ML-RPBE predicts that the (021) surface of Ti2AgC (Cmcm) has an adsorption energy of N by RPBE of -1.99 eV. ML-DFT (r2SCAN) gives the (110) face of potassium silver oxide KAgO (I4/mmm) an adsorption energy of H by r2SCAN of 0.08 eV. ML-RPBE predicts that the (11$\bar{2}$3) face of sodium titanium oxide NaTi$_2$O$_4$ (R32) has an adsorption energy of H by RPBE of -0.05 eV. ML-RPBE gives the (101) face of scandium iron germanide ScFeGe (Pnma) an adsorption energy of OH by RPBE of -1.87 eV. an ML model of the study of adsorption in HSE06+D4 (starting from r²SCAN's structures) predicts that the (01$\bar{1}$3) face of Nb$_5$W$_4$ intermetallic (P$\bar{3}$m1) has an adsorption energy of O by HSE06+D4 of -2.57 eV. ML-DFT (r2SCAN) gives the (001) face of palladium silicide PdSi$_3$ (P2$_1$/m) an adsorption energy of F by r2SCAN of -1.15 eV. an ML model of the study of adsorption in HSE06 (starting from r²SCAN's structures) predicts that the (012) face of niobium vanadium silicide Nb$_2$VSi (P2$_1$/m) has an adsorption energy of H by HSE06 of -1.34 eV. an ML model of the study of adsorption in HSE06+D4 (starting from r²SCAN+rVV10's structures) gives the (311) face of silver vanadium telluride AgV$_4$Te$_8$ (F$\bar{4}$3m) an adsorption energy of CO by HSE06+D4 of -0.97 eV.